Calculated results with some random noise added

With approximate HSE06, we obtain for Ge on the Al site beside Ca replacing an Al atom in 2H-AlN a binding energy of the neutral pair of 4.93 eV.
Calculations on the H interstitial and N on the B sublattice side by side in bulk hexagonal BN with approximate HSE06 yield a stabilization energy of the pair in N_B(0) + H_i(+1) → N_B–H_i(+1) of 1.21 eV.
With approximate HSE06, we obtain for substitutional Cl on the O sublattice next to a H_i interstitial in β-Ga2O3 a binding energy (Fermi level at mid-gap) of -0.49 eV.
Calculations on Al at a C site next to N replacing a C atom in C (Fd-3m) with approximate HSE06 yield a charge-conserving binding energy for Al_C(-1) + N_C(0) → Al_C–N_C(-1) of 1.82 eV.
With approximate HSE06, we obtain for substitutional Ge on the Zr site paired with one Sr atom in place of a host Zr atom at nearest-neighbour distance in monoclinic ZrO2 (P21/c) (remark: the host may rearrange around Ge_Zr–Sr_Zr(0); the host may rearrange around Sr_Zr(0)) a binding energy (attraction positive) for Ge_Zr(0) + Sr_Zr(0) → Ge_Zr–Sr_Zr(0) of 0.97 eV.
Calculations on Mg on the Hf site next to Sc on the Hf site in polar orthorhombic HfO2 (Pca21) with approximate HSE06 (remark: the host may rearrange around Mg_Hf–Sc_Hf(+1); the host may rearrange around Mg_Hf(+1)) yield a reaction energy gain for Mg_Hf(+1) + Sc_Hf(0) → Mg_Hf–Sc_Hf(+1) of 0.7 eV.
With approximate HSE06, we obtain for Mg substituting for Ga beside Al at a Ga site in hexagonal GaN a defect-pair binding energy for Al_Ga(0) + Mg_Ga(0) → Al_Ga–Mg_Ga(0) of -0.09 eV.
Calculations on the Y_Hf-H_i pair in HfZrO4 (Pc) (an ordered alloy) with approximate HSE06 yield a binding energy when E_F lies at mid-gap of -0.23 eV.
With approximate HSE06, we obtain for the B_Si-Sn_Ge complex in zinc-blende SiGe (F-43m) (an ordered alloy) (remark: B_Si–Sn_Ge(-1) can rearrange into a lower defect; B_Si(-1) can rearrange into a lower defect; Sn_Ge(0) can rearrange into a lower defect) a neutral complex dissociation energy of 0.38 eV.
With approximate HSE06, we obtain for the V_O-V_O complex in theta-Al2O3 (C2/m) a binding energy (positive if they attract) (v_O(0) + v_O(+2) → v_O–v_O(+2)) of 0.68 eV.
Calculations on a complex of substitutional Ga on the Si site and Bi substituting for Si at nearest-neighbour separation in silicon with approximate HSE06 yield a binding energy of the neutral pair of 2.06 eV.
Calculations on a V_Te vacancy paired with a H_i interstitial in zinc-blende CdTe with approximate HSE06 yield a binding energy of the neutral pair of 1.03 eV.